# Predictions of a model fitted to DFT

Within ML-DFT-r2SCAN, Sm₆NpO₁₂ [R-3, rhombohedral] is found to have an integrated intensity of the strongest infrared absorption band of 4925 km/mol.

Fm-3m Na2Te(111) on Pm-3m SrTiO3(100) was studied in ML-r²SCAN+rVV10 with HSE06 band edges, where its conduction band offset (Na₂Te relative to SrTiO₃) equals 1.56 eV.

Within ML-r²SCAN+rVV10 shifted to the HSE06 gap, C₃H₁₀BF₄N [P2₁/m, monoclinic] is found to have a 589 nm refractive index of 1.44.

Within ML-DFT-r2SCAN, ordered BaIn₁.₅Ga₂.₅ [Ibam, orthorhombic] is found to have a reflectance at 650 nm of 58.7 %.